Estimates, from a fitted model

# ML-estimated forbidden gap [electronvolts]; ML-estimated Debye temperature Θ_D [K]
Ba2Sn4S9F2 = 2.29, 225
Al₅Zn₄RbSe₁₂ = 3.09, 233
FeTe₀.₂₅Se₀.₇₅Br₇ = 1.99, 120
LaCd₂.₉₄Zn₀.₀₆P₃ (P6₃/mmc) = 0.77, 267
KSb₃P₂S₁₀ = 2.22, 199
Cs₂HI₃Cl₄ = 2.38, 104
Sr0.4Eu0.6Mg2Bi2 = 0.19, 198
SnYNaAs₂ = 0.58, 244
TmAg₃Se₃ = 1.05, 180
Al₅Rb₈S₁₅F = 3.29, 213
In₂ZnO₄ = 3.07, 431
PtAg₄O₄ = 1.14, 181
Ge₃LaTa₃O₁₂ = 3.25, 386
Bi₁₃Cs₉S₂₄ = 1.31, 164
CaHfZr2S7 = 1.68, 301
Y₅Br₀.₃Cl₀.₇O₇ = 5.85, 455
K₀.₀₄Tl₀.₉₆ErSe₂ (R3̄m) = 1.53, 181
HgAg₂P₂O₇ = 3.06, 240
Sr₃Sn₁.₅₄Bi₁.₄₆Se₈ = 1.20, 201
N₀.₇O₀.₃ (Fd3̄m) = 5.32, 156
Gd₃.₄Eu₀.₆TiSe₄O₄ = 0.44, 260
Al₀.₈Ga₀.₂N = 5.32, 846
Na₀.₉₇P₀.₀₃OsO₃ = 0.08, 454
AgIn₂AsSe₂ = 0.79, 192